A fitted model's guesses for materials that may not exist (not simulated directly):

SrRu2Sb2 [P4/nmm] was studied in ML-DFT-r2SCAN, where its K_0 equals 107 GPa.

Within ML-DFT-r2SCAN, tetragonal AsCuGaPd4 [P4/mmm] is found to have a K_0 of 161 GPa.

Within ML-DFT-r2SCAN, hexagonal CaH6NaY [P-6] is found to have an electron band mass of 1.16 m₀.

Within ML-DFT-HSE06, orthorhombic Se3SrTe(011) [Pnma] (from the bulk band edges) is found to have an ionization potential (IP) of 5.30 eV.

YB2 on Ge(110) was studied in ML-DFT-r2SCAN, where its interfacial energy per unit area (γ_int) equals 0.54 J/m2.

Within ML-r2SCAN+rVV10, orthorhombic As6Sn2Sr5(100) [Pbam] is found to have a surface energy of 0.68 J/m2.

Within ML-r2SCAN+rVV10, P42/mnm MgF2(100) on P-6m2 MoP(10-10), fit 2 (remark: this method failed a lab check) is found to have a work of separation per unit area of 0.39 J/m2.

orthorhombic GdO6Ti2Tl [Pmn2_1] was studied in ML-DFT-r2SCAN, where its K_0 equals 123 GPa.